Estimates, from a fitted model

For each compound: ML-estimated total thermal conductivity [W/(m K)]; ML-estimated Debye temperature [K]; ML-estimated T_m [K]; ML-estimated highest optical phonon frequency [cm⁻¹]; ML-estimated formation enthalpy [eV/atom]
magnesium tin silicide Mg$_2$Sn$_{0.48}$Si$_{0.52}$ = 4.1 442 1200 270 -0.25
KSbO$_2$ = 2.0 243 940 630 -1.68
barium hydride BaH$_{13}$ = 2.3 248 210 2900 -0.07
CaMg(GeO$_3$)$_2$ (space group C2/c) = 5.5 514 1700 890 -2.59
Dy$_2$Si$_{1.9}$Ge$_{0.1}$O$_7$ = 3.2 491 2100 1000 -3.55
RbAsS2 = 1.2 165 700 400 -0.74
Si$_{0.9}$P$_{0.1}$ (space group Cmce) = 16 539 1400 550 -0.09
TeF$_6$ (tellurium hexafluoride) = 1.9 179 260 730 -2.07
Zr0.65Ti0.35CoSb = 12 395 1800 270 -0.73
cerium scandium sulfide CeScS$_3$ (space group Pnma) = 1.5 333 1900 350 -2.33
cadmium indium gallium telluride CdIn$_{0.6}$Ga$_{1.4}$Te$_4$ = 1.2 180 1100 210 -0.46
beryllium silicide Be$_2$Si = 42 959 1600 540 -0.08
NbTl3O4 = 1.1 149 960 710 -1.66
nickel tin telluride NiSnTe$_3$ = 2.0 170 930 220 -0.23
barium strontium hafnium oxide Ba$_{0.03}$Sr$_{1.97}$HfO$_4$ (space group P4$_2$/ncm) = 2.4 424 2600 720 -3.54
cadmium zinc telluride Cd$_{0.88}$Zn$_{0.12}$Te (space group F-43m) = 2.6 165 1300 170 -0.51